Estimates, from a fitted model

Columns: ML-estimated atomic volume [Å³]; ML-estimated characteristic Debye temperature [K]; ML-estimated polycrystalline bulk modulus [GPa]
CaO₈PrS₂: 12.89, 410, 72
tetragonal La<sub>2.4</sub>Nd<sub>0.6</sub>Ga<sub>4</sub>Cl [No. 140]: 23.6, 272, 70
Zn<sub>2</sub>Co<sub>12</sub>As<sub>7</sub>: 12.88, 362, 160
Re<sub>5</sub>Pd: 14.67, 399, 330
FeH<sub>11</sub>Br<sub>2</sub>S<sub>6</sub>: 15.36, 225, 15
Ce<sub>3</sub>Er<sub>2</sub>Mn<sub>24</sub>Cu<sub>4</sub>Si<sub>4</sub>: 15.07, 363, 100
BeH10C4O2: 8.88, 328, 10
CaH<sub>12</sub>Se<sub>2</sub>O<sub>9</sub>: 10.29, 317, 24
SrCd<sub>2</sub>Al<sub>2</sub>: 23.9, 268, 51
ZnAgH<sub>6</sub>Pd<sub>5</sub>N<sub>3</sub>O: 10.81, 261, 100
TiH<sub>8</sub>Ag<sub>2</sub>F<sub>5</sub>: 10.12, 241, 25
Si<sub>13.6</sub>V<sub>2.4</sub>H<sub>12</sub>O<sub>2</sub>S<sub>9</sub>: 18.02, 296, 20
Lu<sub>3</sub>S<sub>4</sub>Si<sub>2</sub>: 20.9, 311, 79
RbScFeP<sub>2</sub>HO<sub>9</sub>: 12.84, 450, 71
K<sub>2</sub>ScSF<sub>3</sub>O<sub>4</sub>: 15.30, 349, 36
MnPC<sub>4</sub>H<sub>5</sub>N<sub>2</sub>O<sub>4</sub>: 11.08, 327, 23